Surrogate-model predictions

* monoclinic ZrO2 [P21/c], Hf on Zr's site next to Zr on O's site: ML-predicted hybrid DFT (HSE06) pair binding energy ((Hf(Zr)–Zr(O)) (q = +1) from Hf(Zr) (q = 0) + Zr(O) (q = +1), positive if bound) 0.21 eV
* InGaZnO₄ [P2/m, #10], Na dopant on a Ga site adjacent to a Hf dopant on a Ga site, ordered mixed crystal: ML-hybrid DFT (HSE06) pair binding energy ((Hf(Ga)–Na(Ga)) (q = +1) from Hf(Ga) (q = +1) + Na(Ga) (q = 0), positive if bound) 0.32 eV
* c-Si, Mn interstitial adjacent to the Li interstitial: surrogate hybrid DFT (HSE06) pair binding energy (Fermi energy at the conduction band edge, positive if bound) 0.49 eV
* zinc-blende Si₀.₅Ge₀.₅, native Si interstitial adjacent to a C dopant on a Si site, ordered mixed crystal: estimated hybrid DFT (HSE06) pair binding energy ((C(Si)–Siᵢ) (q = +1) from C(Si) (q = 0) + Siᵢ (q = +1), positive if bound) 1.17 eV
* monoclinic HfO2 [P21/c], Mg on Hf's site next to Si on O's site: ML-predicted hybrid DFT (HSE06) pair binding energy ((Mg(Hf)–Si(O)) (q = 0) from Mg(Hf) (q = -2) + Si(O) (q = +2), positive if bound) 2.44 eV
* tetragonal GeO₂, P dopant on a Ge site adjacent to a Ni dopant on a Ge site: ML-estimated hybrid DFT (HSE06) pair binding energy ((Ni(Ge)–P(Ge)) (q = 0) from Ni(Ge) (q = -1) + P(Ge) (q = +1), positive if bound) 0.77 eV
* anatase TiO₂, P dopant on an O site adjacent to an Ag dopant on a Ti site: ML-predicted hybrid DFT (HSE06) pair binding energy ((Ag(Ti)–P(O)) (q = +4) from Ag(Ti) (q = -3) + P(O) (q = +7), positive if bound) 3.12 eV
* HfSiO4 [I41/amd], B on Hf's site next to Ta on Si's site: estimated hybrid DFT (HSE06) pair binding energy ((B(Hf)–Ta(Si)) (q = -3) from B(Hf) (q = -2) + Ta(Si) (q = -1), positive if bound) 1.54 eV
* zinc-blende GaAs [F-43m], Be on Ga's site next to Br on As's site: ML-predicted hybrid DFT (HSE06) pair binding energy (neutral defects, positive if bound) 1.63 eV
* 4H-SiC [P63mc], Ru on C's site next to interstitial Cr: ML-estimated hybrid DFT (HSE06) pair binding energy ((Ru(C)–Crᵢ) (q = -1) from Ru(C) (q = -1) + Crᵢ (q = 0), positive if bound) 1.64 eV
* 2H-AlN, La dopant on an Al site adjacent to a Ge dopant on an Al site: surrogate hybrid DFT (HSE06) pair binding energy ((Ge(Al)–La(Al)) (q = +1) from Ge(Al) (q = +1) + La(Al) (q = 0), positive if bound) 0.13 eV
* β-Si₃N₄, Li interstitial adjacent to a P dopant on a N site: estimated hybrid DFT (HSE06) pair binding energy (Fermi energy at mid-gap, positive if bound) 0.2 eV